Machine-learned estimates follow: all values approximate what the named method would give, and none is a calculation or measurement. Some random noise has been added.

Turning to Sc at an interstitial site neighboring Re at a substitutional site (Sc_{i}–Re_{C}) in cubic diamond (carbon), the surrogate hybrid DFT (HSE06) association energy for neutral pair from neutral constituents (positive means attraction) amounts to 4.9 eV.
In the case of the vacancy-dopant cluster PC2V in diamond-cubic Ge (Fd-3m), the cluster binding energy (isolated neutral vacancy and dopants minus the neutral cluster) from surrogate hybrid DFT (HSE06) is 1.55 eV.
Q: What is the surrogate r2SCAN+rVV10 work of separation for Ag(001) on Ta-terminated Ta₂AlC(0001) with 1.09 ML of boron where the two meet (remark: this method has passed no lab check, and failed one on pairs that react)? A: about 2.56 J m⁻².
For the complex binding energy (sum of the two neutral formation energies minus that of the neutral pair) of the aluminum adatom next to the chromium-on-Te substitution in 1L MoTe₂, surrogate hybrid DFT (HSE06) yields about 1.9 eV.
The surrogate hybrid DFT (HSE06) number for the total neutral-cluster binding energy of the vacancy-dopant cluster ZnIn2V in diamond-cubic Ge is 2.98 eV.
For a defect pair of a Ta substitutional and vanadium at an interstitial site in α-Ge, the binding energy (positive if they attract) (between neutral defects) at the surrogate hybrid DFT (HSE06) level of theory is 1.9 eV.
With exchange and correlation described by surrogate hybrid DFT (HSE06), the binding energy of the added interstitial for an interstitial carbon atom trapped by a complex of one vacancy and three Si on adjoining lattice sites in diamond-cubic Ge (remark: all defects neutral) is 5.2 eV.
